Machine-learning estimates, not calculations

zincblende InP, diffusion of the Sr_In-V_In complex, charge state -4
functional: estimated r2SCAN
migration barrier: 2.01 eV

cuprite Cu2O, Si interstitial migration, charge state 0
functional: ML-r2SCAN
migration barrier: 0.66 eV

bixbyite In2O3, Ag interstitial migration, charge state +2
functional: ML-r2SCAN
migration barrier: 0.85 eV

bulk 2H-WS2, Ga interstitial migration, charge state +1
functional: ML-estimated r2SCAN
migration barrier: 1.31 eV

ordered zincblende Si0.5Ge0.5, S interstitial migration, charge state -2
functional: surrogate r2SCAN
migration barrier: 1.2 eV

ZnO [P63mc], Ge migration by the vacancy mechanism, wurtzite, on Zn's site, paired with a vacancy of Zn, charge 0
functional: ML-HSE06
migration barrier: 1.72 eV

monoclinic HfO2, C interstitial migration, charge state 0
functional: estimated r2SCAN
migration barrier: 2.24 eV

hexagonal La2O3, Ag interstitial migration, charge state +2
functional: ML-estimated r2SCAN
migration barrier: 1.12 eV

zincblende ZnSe, As interstitial migration, charge state +1
functional: estimated HSE06
migration barrier: 0.55 eV

β-Si3N4, C interstitial migration, charge state 0
functional: ML-predicted r2SCAN
migration barrier: 1.14 eV

diamond-cubic Ge, Br interstitial migration, charge state -1
functional: ML-estimated r2SCAN
migration barrier: 1.18 eV

diamond-cubic C, W interstitial migration, charge state +1
functional: surrogate r2SCAN
migration barrier: 2.83 eV

bixbyite Y2O3, diffusion of the S_O-V_O complex, charge state +2
functional: ML-predicted r2SCAN
migration barrier: 1.94 eV

fluorite-type NiSi2, diffusion of the W_Si-V_Si complex
functional: ML-estimated r2SCAN
migration barrier: 2.2 eV

LaAlO3 [R-3c], Fe migration by the interstitial mechanism, rhombohedral, charge 0
functional: surrogate r2SCAN
migration barrier: 1.19 eV

rutile GeO2, Br interstitial migration, charge state -1
functional: ML-estimated HSE06
migration barrier: 0.39 eV